Values estimated by a neural network for materials that may not exist (not simulated directly)

Within ML-r2SCAN+rVV10, AgCdBeAlS4 [Pc] is found to have a Young's modulus of 72 GPa.
Cs2MgI2Br2 [I4/mmm] was studied in ML-DFT (r2SCAN), where its Young's modulus equals 17 GPa.
Dy2Si9Bi6Se15O2 [P-3m1] was studied in ML-DFT (r2SCAN), where its Young's modulus equals 38 GPa.
Within ML-DFT (r2SCAN), Ni2RhSe2 [P-1] is found to have a Young's modulus of 149 GPa.
La4SbO3 [Pm-3m] was studied in ML-DFT (r2SCAN), where its Young's modulus equals 119 GPa.
PbSn15Mg8Te32 [Cm] was studied in ML-r2SCAN+rVV10, where its Young's modulus equals 33 GPa.
Within ML-r2SCAN+U, BaFe2(VO4)2 [P1] is found to have a Young's modulus of 86 GPa.
Within ML-r2SCAN+rVV10, Hg4OTe3 [R-3] is found to have a Young's modulus of 24 GPa.
Cs2BaZn4Ga4As8O32 [P1] was studied in ML-DFT (r2SCAN), where its Young's modulus equals 79 GPa.
ScAg3P16 [C2/c] was studied in ML-r2SCAN+rVV10, where its Young's modulus equals 98 GPa.
Sc4S2Se3 [C2/m] was studied in ML-DFT (r2SCAN), where its Young's modulus equals 114 GPa.
Sr2In11AgPd3Rh [F-43m] was studied in ML-DFT (r2SCAN), where its Young's modulus equals 71 GPa.